Machine-learning estimates, not calculations

body-centered cubic Nb(110) on top of hexagonal AuSn(10$\bar{1}$0) was studied in ML-predicted r2SCAN+rVV10, where its interfacial work of separation equals 2.9 J/m2. marcasite-type NiSb$_{2}$(010) on top of rhombohedral KErS$_{2}$(0001) was studied in ML-predicted r2SCAN+rVV10 (remark: this method failed a lab check: work of separation), where its interfacial work of separation equals 0.3 J/m2. face-centered cubic Au(100) on top of cubic Li$_{2}$S(111) was studied in ML-predicted r2SCAN+rVV10 (remark: this method failed a lab check: work of separation), where its interfacial work of separation equals 0.73 J/m2. monoclinic MoO$_{2}$(10$\bar{1}$) on top of monoclinic Al$_{2}$O$_{3}$(100) was studied in ML-predicted r2SCAN+rVV10 (remark: this method failed a lab check: work of separation), where its interfacial work of separation equals 0.94 J/m2. Pm-3m MgAu(110) on Pm-3m ThTe(110) was studied in ML-predicted r2SCAN+rVV10, where its interfacial work of separation equals 1.48 J/m2. Within ML-predicted r2SCAN+rVV10, CrB-type TaB(111) on top of face-centered cubic Rh(111) is found to have an interfacial work of separation of 5.6 J/m2. cubic SrF$_{2}$(110) on top of triclinic Ca$_{2}$V$_{2}$O$_{7}$(001) was studied in ML-predicted r2SCAN+rVV10, where its interfacial work of separation equals 0.7 J/m2. Within ML-predicted r2SCAN+rVV10, tetragonal Hf$_{2}$Si(211) on top of hexagonal Ta$_{2}$GaC(0001) is found to have an interfacial work of separation of 4.74 J/m2. Within ML-predicted r2SCAN+rVV10, cubic LuMg(110) on top of B35 CoSn(20$\bar{2}$1) is found to have an interfacial work of separation of 2.71 J/m2. Within ML-predicted r2SCAN+rVV10, hexagonal LiPd(0001) on top of rhombohedral Y$_{2}$C(10$\bar{1}$4) is found to have an interfacial work of separation of 2.76 J/m2. Within ML-predicted r2SCAN+rVV10, P63/mmc Ta2GaC(0001) on Fm-3m BaF2(111) (remark: this method failed a lab check: work of separation) is found to have an interfacial work of separation of 0.82 J/m2. P4/nmm TaMoN(001) on P21/c TaON(100) was studied in ML-predicted r2SCAN+rVV10 (remark: this method failed a lab check: work of separation), where its interfacial work of separation equals 1.56 J/m2.